trigonal TiS2(0001)/cubic GaAs(111)A, fit 2 by ML-r2SCAN+rVV10 with HSE06 band edges -> valence offset (film less substrate) -0.02 eV
I222 Ag2BaSnSe4(010) on I-42d CuGaSe2(101) by ML-r2SCAN+rVV10 with HSE06 band edges -> valence offset (film less substrate) 0.55 eV
hexagonal WS2(0001)/tetragonal Ca2ZnN2(001) by ML-r2SCAN+rVV10 with HSE06 band edges -> valence offset (film less substrate) -0.84 eV
ε-GaSe(0001)/tetragonal SrMoO4(001) by ML-r2SCAN+rVV10 with HSE06 band edges -> valence offset (film less substrate) 2.71 eV
P42/mnm ZnSb2O6(100) on Ima2 Sr2In2O5(100) by ML-r2SCAN+rVV10 with HSE06 band edges -> valence offset (film less substrate) -2.38 eV
rhombohedral LaCuO2(01-12)/cubic SrZrO3(110), fit 2 by ML-r2SCAN+rVV10 with HSE06 band edges -> valence offset (film less substrate) 1.20 eV
F-43m BN(110) on Ama2 Sr2SnS4(100) by ML-r2SCAN+rVV10 with HSE06 band edges -> valence offset (film less substrate) -1.17 eV
InSe(0001) (P-6m2)/apatite Ca5P3O12F(11-20) by ML-r2SCAN+rVV10 with HSE06 band edges -> valence offset (film less substrate) 1.66 eV
cubic Si(100)/orthorhombic Cu3AsS4(110) by ML-r2SCAN+rVV10 with HSE06 band edges -> valence offset (film less substrate) 0.00 eV
orthorhombic GdAlO3(001)/bixbyite Lu2O3(110) by ML-r2SCAN+rVV10 with HSE06 band edges (remark: 4f levels left out) -> valence offset (film less substrate) -0.35 eV
R-3m KPrO2(10-14) on F-43m SiC(110) by ML-r2SCAN+rVV10 with HSE06 band edges (remark: 4f levels left out) -> valence offset (film less substrate) -1.16 eV
Pm-3m KMgF3(100) on P-3m1 Nd2O3(0001) by ML-r2SCAN+rVV10 with HSE06 band edges (remark: 4f levels left out) -> valence offset (film less substrate) -3.16 eV
rhombohedral GeSb2Te4(0001)/cubic Si(100), fit 2 by ML-r2SCAN+rVV10 with HSE06 band edges -> valence offset (film less substrate) 0.49 eV
C2/c BiO2(100) on R-3m NiCl2(0001) by ML-r2SCAN+rVV10 with HSE06 band edges -> valence offset (film less substrate) 1.84 eV
trigonal SiO2(10-10)/γ-Ca2GeO4(100) by ML-r2SCAN+rVV10 with HSE06 band edges -> valence offset (film less substrate) -0.73 eV
cubic NaBr(110)/orthorhombic In4Se3(010) by ML-r2SCAN+rVV10 with HSE06 band edges -> valence offset (film less substrate) -2.61 eV